Surrogate-model predictions

We ran ML-predicted r²SCAN+rVV10 on dysprosium(0001) deposited on niobium-tin(111) and found that its W_sep is 2.98 J/m2.
We ran ML-predicted r²SCAN+rVV10 on tin(100) deposited on Pd₂Ge(112̄1) and found that its W_sep is 1.7 J/m2.
When thorium mononitride (110) deposited on nickel antimonide (101̄1) is calculated with ML-predicted r²SCAN+rVV10, the W_sep is 2.74 J/m2.
We ran ML-predicted r²SCAN+rVV10 on dysprosium oxide (110) deposited on lutetium oxide (110) and found that its W_sep is 2.9 J/m2.
We ran ML-predicted r²SCAN+rVV10 on CuAu(101) deposited on SrPd₅(101̄0) and found that its W_sep is 2.93 J/m2.
We ran ML-predicted r²SCAN+rVV10 on indium fluoride (0001) deposited on chromia(0001) and found that its W_sep is 1.41 J/m2.
When I4/mmm NbGa3(101) on Im-3m Nb(100) is calculated with ML-predicted r²SCAN+rVV10, the W_sep is 3.9 J/m2.
When Fm-3m GdSb(100) on P63/mmc Ru2B3(10-12) is calculated with ML-predicted r²SCAN+rVV10, the W_sep is 2.79 J/m2.
When cesium sulfide (001) deposited on KTbS₂(101̄4) is calculated with ML-predicted r²SCAN+rVV10, the W_sep is 0.4 J/m2.
When niobium diboride (0001) deposited on titanium diantimonide (101) is calculated with ML-predicted r²SCAN+rVV10, the W_sep is 3.64 J/m2.
When I4/mcm Nb5Ge3(211) on R-3m YOF(01-12) is calculated with ML-predicted r²SCAN+rVV10 (remark: this method failed a lab check: work of separation), the W_sep is 1.32 J/m2.
We ran ML-predicted r²SCAN+rVV10 on LaRh(010) deposited on SrNb₄O₆(001) and found that its W_sep is 2.44 J/m2.
When P63/mmc Mg(0001) on Cmmm Nb5B6(010) is calculated with ML-predicted r²SCAN+rVV10, the W_sep is 2.74 J/m2.
When pentatungsten trisilicide (110) deposited on BaPd(010) is calculated with ML-predicted r²SCAN+rVV10, the W_sep is 1.81 J/m2.
We ran ML-predicted r²SCAN+rVV10 on terbium phosphate (110) deposited on platinum(II) sulfide (110) and found that its W_sep is 0.64 J/m2.
When potassium magnesium fluoride (110) deposited on lanthanum tantalate (001) is calculated with ML-predicted r²SCAN+rVV10, the W_sep is 1.07 J/m2.
We ran ML-predicted r²SCAN+rVV10 on I41/amd Mo2N(001) on I4/mcm RbN3(001) (remark: this method failed a lab check: work of separation) and found that its W_sep is 1.33 J/m2.
When indium monosulfide (010) deposited on cubic germanium telluride (110) is calculated with ML-predicted r²SCAN+rVV10, the W_sep is 0.3 J/m2.
We ran ML-predicted r²SCAN+rVV10 on I4/mmm TiAl3(101) on Fm-3m Ag(100) and found that its W_sep is 2.4 J/m2.
We ran ML-predicted r²SCAN+rVV10 on YRh₂(110) deposited on neodymium gallate (001) (remark: this method failed a lab check: work of separation) and found that its W_sep is 2.41 J/m2.
We ran ML-predicted r²SCAN+rVV10 on nickel monosilicide (011) with a rhodium(001) overlayer (remark: this method has passed no lab check, and failed one on pairs that react) and found that its W_sep is 4.71 J/m2.
We ran ML-predicted r²SCAN+rVV10 on ZrIr₃(100) deposited on lanthanum tristannide (100) and found that its W_sep is 3.52 J/m2.
When P6/mmm CoSn(10-10) on P-3m1 SiTe2(10-10) is calculated with ML-predicted r²SCAN+rVV10, the W_sep is 1.36 J/m2.
We ran ML-predicted r²SCAN+rVV10 on R-3m CuFeO2(01-12) on Fm-3m GeTe(100) and found that its W_sep is 0.6 J/m2.